| Formula | Functional | Remark | Result |
|---|---|---|---|
| junction between β-(AlxGa1−x)2O3 (x = 0.375) and β-AlxIn1−xGaO3 (x = 0.5), strained to β-Al0.75Ga1.25O3 (−201) | an ML model of a dielectric-dependent hybrid+SOC | this method failed a lab check | conduction band step from β-Al0.75Ga1.25O3 to β-Al0.5In0.5GaO3 -0.59 eV |
| junction between β-Al0.5In0.25Ga1.25O3 and β-(AlxGa1−x)2O3 (x = 0.25), strained to β-Al0.75In0.25GaO3 (001) | an ML model of a dielectric-dependent hybrid+SOC | this method failed a lab check | conduction band step from β-Al0.5In0.25Ga1.25O3 to β-Al0.5Ga1.5O3 0.19 eV |